Approximate values from a learned model for real and hypothetical materials (not first-principles results).

Q: What does ML-HSE give for germanium(II) telluride (GeTe) in R3m?
A: The electronic dielectric constant is 31.

Task: estimate the ML-HSE result for scandium orthotantalate (ScTaO4) in I41md.
Answer: electronic dielectric constant 4.4

Task: estimate the ML-r2SCANh result for rubidium azide (RbN3) in I4/mcm.
Answer: electronic dielectric constant 2.4

Task: estimate the ML-HSE result for MnRhTaO6 in P42nm.
Answer: electronic dielectric constant 7.2